Estimates for ideal, clean interfaces

Calculations on P-31m Ta2N(0001) on Pm-3m YbIn(100) with ML-predicted r2SCAN+rVV10 yield an ideal work of separation (W_sep) of 3.3 J/m^2.
With ML-predicted r2SCAN+rVV10, we obtain for Pm-3n Mo3Si(100) on I41md NbP(001) an ideal work of separation (W_sep) of 5.19 J/m^2.
Calculations on I-4 Zr3Te(110) on Cmce CoGe2(201) with ML-predicted r2SCAN+rVV10 yield an ideal work of separation (W_sep) of 4.68 J/m^2.
With ML-predicted r2SCAN+rVV10, we obtain for P-421c Pd4Se(110) on C2/m Ni3Sn4(100) an ideal work of separation (W_sep) of 3.4 J/m^2.
Calculations on P3112 V6C5(0001) on Pnma LaAsTe(100) with ML-predicted r2SCAN+rVV10 (remark: this method failed a lab check: work of separation) yield an ideal work of separation (W_sep) of 1.42 J/m^2.
With ML-predicted r2SCAN+rVV10, we obtain for P21/c NdS2(100) on I41/amd BaCu2O2(001) an ideal work of separation (W_sep) of 1.31 J/m^2.
With ML-predicted r2SCAN+rVV10, we obtain for P-3m1 Ni2In3(10-10) on I4/m Ti5Se4(100) an ideal work of separation (W_sep) of 1 J/m^2.
Calculations on Pm-3m YB6(110) on Fm-3m Au(110) with ML-predicted r2SCAN+rVV10 yield an ideal work of separation (W_sep) of 2.77 J/m^2.
With ML-predicted r2SCAN+rVV10, we obtain for Pmmn Cu3Al(001) on R-3m RbSmO2(10-14) (remark: this method failed a lab check: work of separation) an ideal work of separation (W_sep) of 0.99 J/m^2.
Calculations on P4/mbm Mo3B2(110) on P6/mmm AlB2(10-11) with ML-predicted r2SCAN+rVV10 yield an ideal work of separation (W_sep) of 5.04 J/m^2.
With ML-predicted r2SCAN+rVV10, we obtain for C2/m TiO(20-1) on Fm-3m TaC(100) an ideal work of separation (W_sep) of 1.91 J/m^2.
Calculations on I4/m Ba2CaWO6(110) on Fm-3m SrS(100) with ML-predicted r2SCAN+rVV10 yield an ideal work of separation (W_sep) of 1.32 J/m^2.
With ML-predicted r2SCAN+rVV10, we obtain for Fm-3m ScSb(100) on Pm-3n Mo3Ge(110) an ideal work of separation (W_sep) of 2.52 J/m^2.
Calculations on P42/mnm MoO2(101) on Pmmn Cu3Al(001) with ML-predicted r2SCAN+rVV10 yield an ideal work of separation (W_sep) of 2.06 J/m^2.
Calculations on Cmmm Nb5B6(010) on Im-3m Mo(110) with ML-predicted r2SCAN+rVV10 yield an ideal work of separation (W_sep) of 4.84 J/m^2.
With ML-predicted r2SCAN+rVV10, we obtain for R-3m GeSb2Te4(0001) on Pmn21 Ag3PS4(010) an ideal work of separation (W_sep) of 0.29 J/m^2.
Calculations on I4/mcm Fe2B(101) on I41/amd Sn(101) with ML-predicted r2SCAN+rVV10 yield an ideal work of separation (W_sep) of 2.56 J/m^2.
Calculations on I4/mcm Fe2B(211) on Imma BaAg2(011) with ML-predicted r2SCAN+rVV10 yield an ideal work of separation (W_sep) of 1.66 J/m^2.
With ML-predicted r2SCAN+rVV10, we obtain for P6/mmm ThNi2(10-10) on Fm-3m ZrC(100) an ideal work of separation (W_sep) of 3.08 J/m^2.
Calculations on R32 Ni3Se2(01-12) on R-3m RbLuSe2(0001) with ML-predicted r2SCAN+rVV10 (remark: this method failed a lab check: work of separation) yield an ideal work of separation (W_sep) of 0.42 J/m^2.
With ML-predicted r2SCAN+rVV10, we obtain for P-421c Pd4Se(100) on Im-3m Nb(110) an ideal work of separation (W_sep) of 4.67 J/m^2.
With ML-predicted r2SCAN+rVV10, we obtain for Fm-3m Pb(100) on I4/mmm TiAl3(001) an ideal work of separation (W_sep) of 1.79 J/m^2.
With ML-predicted r2SCAN+rVV10, we obtain for Cmcm Nb2B3(010) on Pnma Ni2Si(101) an ideal work of separation (W_sep) of 4.4 J/m^2.
Calculations on P-3m1 SiTe2(10-10) on I41/a CaMoO4(112) with ML-predicted r2SCAN+rVV10 (remark: this method failed a lab check: work of separation) yield an ideal work of separation (W_sep) of 0.63 J/m^2.
With ML-predicted r2SCAN+rVV10, we obtain for C2/m Nb2Se(100) on P63/mmc Nb2AlC(10-10) an ideal work of separation (W_sep) of 1.85 J/m^2.
Calculations on R-3m KLaTe2(0001) on Fm-3m AgBr(111) with ML-predicted r2SCAN+rVV10 yield an ideal work of separation (W_sep) of 0.35 J/m^2.
With ML-predicted r2SCAN+rVV10, we obtain for Re(0001) on top of LaInO3(100) (remark: this method failed a lab check: a work of adhesion's change between two substrates) a separation work of 2.14 J/m^2.
With ML-predicted r2SCAN+rVV10, we obtain for P6/mmm MgB2(10-11) on R-3m RbSmO2(0001) (remark: this method failed a lab check: work of separation) an ideal work of separation (W_sep) of 0.34 J/m^2.
Calculations on P3121 GaPO4(0001) on Pnma SnSe(100) with ML-predicted r2SCAN+rVV10 yield an ideal work of separation (W_sep) of 0.99 J/m^2.
Calculations on Pnnm Pd2B(101) on I4/mcm Ba3SiO5(110) with ML-predicted r2SCAN+rVV10 (remark: this method failed a lab check: work of separation) yield an ideal work of separation (W_sep) of 1.29 J/m^2.
Calculations on Pnma CoB(110) on F-43m CuI(100) with ML-predicted r2SCAN+rVV10 (remark: this method failed a lab check: work of separation) yield an ideal work of separation (W_sep) of 1.3 J/m^2.
With ML-predicted r2SCAN+rVV10, we obtain for Fm-3m TaN(100) on P6/mmm NbAu2(10-11) an ideal work of separation (W_sep) of 2.67 J/m^2.